yttrium (0001) bonded to Ta-terminated ε-TaN-type tantalum nitride (0001) by ML-r2SCAN+rVV10 (remark: this method failed a lab check) → work of separation 3.9 J/m²
In19.7Sn8.2Mg8.2Zn4.9O59 glass by ML-DFT (r2SCAN) (remark: a learned potential made the glass) → static dielectric constant 15
silver orthoarsenate (Ag3AsO4) in C2/c, No. 15 by ML-DFT (r2SCAN) → bulk modulus 69 GPa
Ta13.1Ti7.3Si6.4Nb3.7O69.5 glass by ML-r2SCAN with HSE06's shift (remark: a learned potential made the glass; this method failed a lab check) → predicted Tauc gap 4.4 eV
Cu with Sb in solid solution (800 K) by ML-DFT (r2SCAN) → free energy of segregation to grain boundaries -0.7 eV
Cu4Co3Nb3Ge6 in Pmm2, No. 25 by ML-DFT (r2SCAN) → shear modulus 81 GPa
RuNi2Y4 in C2/m, No. 12 by ML-DFT (PBEsol) → formation energy -0.3 eV per atom
tribarium tungstate (Ba3WO6) in C2/m, No. 12, (1 1 1) face, from the bulk band edges by ML-hybrid DFT (HSE06) → ionization energy 5.8 eV
Hf25.8La7.1Sr2.5O64.7 glass by ML-r2SCAN+rVV10 (remark: a learned potential made the glass) → density 8.4 g/cm³
Pd5Si in P-62m, (10-10) surface by ML-BEEF-vdW, on RPBE's structures → adsorption energy of H by BEEF-vdW -0.3 eV
molybdenum phosphide contact to silicon (001), with Ga segregated at the interface by ML-DFT (r2SCAN) → interface energy 1.4 J/m²
Th2MnZnO6 in R3, No. 146 by ML-r2SCAN+U and HSE06 → electronic permittivity 4.3
LaTh2GeAl4 in Amm2, (010) surface by ML-DFT (r2SCAN) → adsorption energy of S by r2SCAN -3.0 eV
rubidium hydride (RbH) in P63/mmc, No. 194 by ML-DD-r2SCANH → predicted band gap 5.7 eV
bct indium (101) contact on tetragonal InPS4 (100) by ML-r2SCAN+rVV10 with HSE06 band edges (remark: this method failed a lab check) → electron barrier 1.5 eV
Mg17.7Al12Si11.5O58.8 glass by ML-hybrid DFT (HSE06) (remark: a learned potential made the glass) → predicted gap with tail states 5.2 eV
Zr20.7Ba5.9Si5.5Ca4.8O63.1 glass by ML-DFT (r2SCAN) (remark: a learned potential made the glass) → static dielectric constant 17
1L-GaS/thallium (0001) interface by ML-r2SCAN+rVV10 with HSE06 band edges (remark: this method failed a lab check) → electron barrier 0.3 eV
Ir3Al on amorphous HfO2 with 4.5 O/nm² between them by ML-DFT (r2SCAN) (remark: a learned potential made the glass; this method failed a lab check) → effective work function 4.9 eV
ThBa2Te4 in I4/m, No. 87 by ML-hybrid DFT (HSE06) → predicted band gap 1.8 eV
ordered ZnTe0.5Se0.5(11-20) surface in R3m, No. 160 by ML-DFT (r2SCAN) → ionization energy 5.6 eV
RhPdO3(0 1 0) surface in Cmmm, No. 65 by ML-RPBE → adsorption energy of Cl by RPBE 0.0 eV
Mn2FeSbO6 in R3 by ML-r2SCAN+U and HSE06 → electronic permittivity 4.7
ordered CoAsTe0.5Se0.5 in Pmn21, No. 31 by ML-DFT (r2SCAN) → predicted band gap 0.0 eV
gallium (010) bonded to molybdenum dioxide (−101) by ML-r2SCAN+rVV10 (remark: this method failed a lab check) → work of separation 1.1 J/m²
MgYLaO4(1 1 -2) surface in P21/c, No. 14 by ML-r2SCAN+rVV10 → ionization energy 5.5 eV
cubic lead sulfide (100)/Ac2O2S (0001) (P-3m1), coincidence cell 2 by ML-r2SCAN+rVV10 with HSE06 band edges → valence offset (film less substrate) 1.4 eV
Na3Sn2ClF6 in R-3c, Al on Sn's site by ML-r2SCAN with HSE06 band edges (remark: further charges may be stable) → transition level above valence band (+1/0) 2.9 eV
1L-ZrS3/silver (111) interface by ML-r2SCAN+rVV10 with HSE06 band edges (remark: this method failed a lab check) → electron barrier 0.0 eV
orthorhombic diruthenium trisilicide by ML-DFT (r2SCAN) → electron effective mass 1.1 electron masses
Al2Zn2Ge in I4/mmm, No. 139 by ML-DFT (r2SCAN) → shear modulus 22 GPa
glassy titanium-nickel-boron-carbon (42 at.% Ti, 37 at.% Ni, 17 at.% B and 4 at.% C) by ML-DFT (r2SCAN) (remark: a learned potential made the glass; the modulus is about 15% above a fully relaxed glass's) → Young's modulus 146 GPa